Estimates, from a fitted model

ML-estimated refractive index n:
Al1.62Ga0.38O3 | 1.78
CF₁₉Rb₆Ti₃ | 1.47
Ru₀.₈Os₀.₂S₁.₉₆ | 3.84
TlHgBr₃ | 2.15
KAg(CB)₂ | 2.54
CuO₀.₇₅Se₀.₂₅ | 2.63
CsCa₀.₉₉Tm₀.₀₁Br₃ | 1.68
Fe₂SiO₅FH₀.₀₉ | 1.99